Surrogate-model predictions for materials that may not exist (not calculations):

Ca2LaFe6Sn6 (C2/m), neutral Fe vacancy, Fe-rich
functional: ML-DFT-r2SCAN
defect formation enthalpy ΔH$_f$: 0.24 eV

orthorhombic Cu$_2$TaSrAs$_3$ (No. 64), neutral vacant arsenic site, μ_As at the As-rich limit
functional: ML-DFT-r2SCAN
defect formation enthalpy ΔH$_f$: 2.58 eV

tetragonal TaTiCrO$_6$ (No. 113), neutral vacant tantalum site, μ_Ta at the Ta-rich limit
functional: ML-r2SCAN+U
defect formation enthalpy ΔH$_f$: 13.66 eV

rhombohedral Pt$_8$VHf$_3$ (No. 160), neutral vacant platinum site, μ_Pt at the Pt-rich limit
functional: ML-DFT-r2SCAN
defect formation enthalpy ΔH$_f$: 1.98 eV

cubic Ti$_8$OAs$_7$ (No. 225), neutral vacant titanium site, μ_Ti at the Ti-rich limit
functional: ML-DFT-r2SCAN
defect formation enthalpy ΔH$_f$: 1.31 eV

orthorhombic TbSeO$_3$Cl (No. 62), neutral vacant oxygen site, μ_O at the O-rich limit
functional: ML-DFT-r2SCAN
defect formation enthalpy ΔH$_f$: 3.20 eV

BaPdMo (P213), neutral Mo vacancy, Mo-rich
functional: ML-DFT-r2SCAN
defect formation enthalpy ΔH$_f$: 1.00 eV

FeInO3 (C2/m), neutral O vacancy, O-rich
functional: ML-DFT-r2SCAN
defect formation enthalpy ΔH$_f$: 3.85 eV

monoclinic MnTeSi$_2$ (No. 4), neutral vacant tellurium site, μ_Te at the Te-rich limit
functional: ML-DFT-r2SCAN
defect formation enthalpy ΔH$_f$: 1.94 eV

tetragonal V$_2$B (No. 140), neutral vacant boron site, μ_B at the B-rich limit
functional: ML-DFT-r2SCAN
defect formation enthalpy ΔH$_f$: 3.39 eV

tetragonal ordered Ba$_{0.25}$Sr$_{0.75}$TiO$_3$ (No. 107), neutral vacant oxygen site, μ_O at the O-rich limit
functional: ML-DFT-r2SCAN
defect formation enthalpy ΔH$_f$: 5.11 eV

cubic Y$_2$Sc$_7$N$_9$ (No. 225), neutral vacant nitrogen site, μ_N at the N-rich limit
functional: ML-DFT-r2SCAN
defect formation enthalpy ΔH$_f$: 2.50 eV

tetragonal LaN$_2$C$_2$ (No. 127), neutral vacant nitrogen site, μ_N at the N-rich limit
functional: ML-DFT-r2SCAN
defect formation enthalpy ΔH$_f$: 2.28 eV

rhombohedral AuSc$_2$Rb$_3$S$_4$ (No. 166), neutral vacant sulfur site, μ_S at the S-rich limit
functional: ML-DFT-r2SCAN
defect formation enthalpy ΔH$_f$: 4.69 eV

cubic ZnScSi (No. 216), neutral vacant zinc site, μ_Zn at the Zn-rich limit
functional: ML-r2SCAN+rVV10
defect formation enthalpy ΔH$_f$: 0.12 eV

orthorhombic TiSc$_2$C (No. 63), neutral vacant titanium site, μ_Ti at the Ti-rich limit
functional: ML-DFT-r2SCAN
defect formation enthalpy ΔH$_f$: 2.88 eV